Approximate values from a learned model for known or invented materials (not calculations)

[ML-r²SCAN with HSE06's shift] amorphous Si84Ca16 oxynitride with 85% N (remark: a learned potential made the glass; this method failed a lab check): estimated Tauc gap = 4.61 eV
[ML-r²SCAN with HSE06's shift] non-crystalline magnesium aluminum titanium zirconium oxynitride (Mg0.56Al0.16Ti0.14Zr0.14O0.891N0.313) (remark: a learned potential made the glass; this method failed a lab check): estimated Tauc gap = 3.77 eV
[ML-r²SCAN with HSE06's shift] non-crystalline La0.48Al0.32Zr0.15Hf0.05O1.6 (remark: a learned potential made the glass; this method failed a lab check): estimated Tauc gap = 5.47 eV
[ML-r²SCAN with HSE06's shift] non-crystalline B0.46Si0.38Y0.16O1.69 (remark: a learned potential made the glass; this method failed a lab check): estimated Tauc gap = 6.85 eV
[ML-r²SCAN with HSE06's shift] non-crystalline silicon titanium boron oxynitride (Si0.7Ti0.16B0.14O1.602N0.218) (remark: a learned potential made the glass; this method failed a lab check): estimated Tauc gap = 4.25 eV
[ML-r²SCAN with HSE06's shift] non-crystalline Si0.75Mg0.13Ti0.07B0.05O1.85 (remark: a learned potential made the glass; this method failed a lab check): estimated Tauc gap = 4.72 eV
[ML-r²SCAN with HSE06's shift] non-crystalline aluminum hafnium oxynitride (Al0.82Hf0.18O1.237N0.236) (remark: a learned potential made the glass; this method failed a lab check): estimated Tauc gap = 4.86 eV
[ML-r²SCAN with HSE06's shift] non-crystalline BAlOx (B:Al = 80:20) (remark: a learned potential made the glass; this method failed a lab check): estimated Tauc gap = 7.49 eV